A fitted model's guesses for real and hypothetical materials.

an ML model of a learned potential gives Ge21Si22As11S35Se11 glass a density of 2.92 g/cm³. ML-hybrid DFT (HSE06) predicts that K2HgSe2 (No. 12) has a predicted band gap of 2.70 eV. ML-r2SCAN+rVV10 predicts that P-3m1 TiSe2(0001) on P42/nmc Zn3P2(101) (remark: this method failed a lab check) has a work of separation of 0.52 J/m². ML-hybrid DFT (HSE06) predicts that Na3Ta2VO9 (No. 10) has an electronic permittivity of 4.79. ML-r2SCAN with HSE06 band edges predicts that ZrNi2Ga on GaSb(001) (remark: this method failed a lab check) has an electron barrier of 0.26 eV. ML-DFT (r2SCAN) predicts that a dilute Ga solute in Ag (P63/mmc) has a heat of solution from its element of -0.06 eV. ML-r2SCAN+rVV10 predicts that La6RhSe3S2 (P63/mmc) has a shear modulus of 34.1 GPa. an ML model of a dielectric-dependent hybrid + spin-orbit coupling predicts that β-In0.5Ga1.5O3/β-AlGaO3, coherently strained to (−201)-oriented β-Al0.75In0.25GaO3 (remark: this method failed a lab check) has an electron barrier from the first layer into the second of 0.99 eV. an ML model of the study of adsorption in HSE06 (starting from r2SCAN's structures) gives the (0001) face of ZnNb4 (No. 166) an adsorption energy of OH by HSE06 of -0.88 eV. ML-r2SCAN+rVV10 with HSE06 band edges gives AlInAs2(001) (P-4m2) [zincblende (100)] on InSe(0001) (P6_3/mmc) a valence offset (film less substrate) of 1.14 eV. ML-r2SCAN+rVV10 with HSE06 band edges gives a BaPd(010) (Cmcm) contact to Ca3VN3(100) (Cmcm) (remark: this method failed a lab check) an electron barrier of 0.74 eV. ML-r2SCAN with HSE06 band edges predicts that the point defect P(i) in InGa3P4 (No. 215) (growth conditions giving the lowest defect formation energy) (remark: further charges may be stable) has a formation energy with Fermi level in mid gap of 3.32 eV. ML-DFT (r2SCAN) gives LaCu3Si (Cmcm) a predicted band gap of 0.00 eV. ML-r2SCAN and r2SCAN+rVV10 gives LiCdP (R-3) a static permittivity of 16.9. ML-DFT (r2SCAN) gives the (001) face of KLaSnSe4 (No. 4) an ionization potential of 4.41 eV. ML-r2SCAN+rVV10 gives TaNb3S6 (No. 182) a hole mass of 0.46 m_e. ML-r2SCAN with HSE06 band edges predicts that F on O's site in Bi4Zr3O12 (I-43d) (in the growth that favours it most) (remark: further charges may be stable) has a formation energy with Fermi level in mid gap of 0.32 eV. ML-DFT (r2SCAN) predicts that the (11-20) surface of Al31ReO48 (R3) (from the bulk band edges) has an ionization potential of 4.74 eV. ML-r2SCAN+rVV10 with HSE06 band edges gives monolayer BiOBr on NiTe2 (remark: this method failed a lab check) an electron barrier of -0.15 eV. ML-r2SCAN with HSE06's shift predicts that Ge55Sb29S16 glass (remark: a learned potential made the glass; this method failed a lab check) has a predicted Tauc gap of 0.27 eV. ML-r2SCAN+rVV10 with HSE06 band edges gives the M′-fergusonite-structured YTaO4(010)–Sb(0001) interface an electron barrier of 1.52 eV. ML-r2SCAN+U predicts that Cu2NiIrO6 (No. 146) has an energy of formation of -0.85 eV per atom. ML-r2SCAN+rVV10 with HSE06 band edges predicts that a CoSn2(100) (I4/mcm) contact to Ca2Ga2O5(110) (Ima2) (remark: this method failed a lab check) has an electron barrier of 1.66 eV. ML-r2SCAN+rVV10 with HSE06 band edges predicts that P-3m1 Li2CeP2(0001) on P4/nmm SmSF(001) (remark: 4f levels left out) has a valence offset (film less substrate) of 1.71 eV.